Estimates, from a fitted model

Columns: ML-estimated average atomic volume [Å^3]; ML-estimated formation enthalpy [eV/atom]; ML-estimated θ_D [K]; ML-estimated thermal conductivity k [W/(m K)]
Fe₀.₉₅Ru₀.₀₅Se: 19.04 -0.35 206 3.96
YbAsCo: 17.07 -0.89 258 4.25
KI₀.₄Cl₀.₆O₂F₂: 17.03 -1.26 197 0.60
BaIr(WO₃)₃: 13.24 -2.18 339 2.76
K₃.₂Cs₀.₈Mo₂₁S₂₅: 20.6 -0.85 249 2.17
H₉AsSi₃TeOF₄: 14.13 -1.00 196 1.20
Y1.84La0.16O3: 15.18 -3.92 478 6.2
RbZnBr₃: 32.6 -1.55 132 0.53